Crystal & Symmetry & Theory & Remark & Result \\
\hline
1L SnS/Y(0001) & - & ML-r²SCAN+rVV10 with HSE06 band edges & this method failed a lab check & electron barrier 0.9 eV \\
Cs2CaGe2Te4 & R-3m & ML-DFT-r2SCAN & - & electronic permittivity 9 \\
amorphous Al60Ti25Sc15 oxide & - & ML-DFT-r2SCAN & a learned potential made the glass & static dielectric constant 14 \\
amorphous (ZrO2)0.46(TiO2)0.28(MgO)0.26 & - & ML-r²SCAN+rVV10 & a learned potential made the glass & formation energy -3.4 eV/atom \\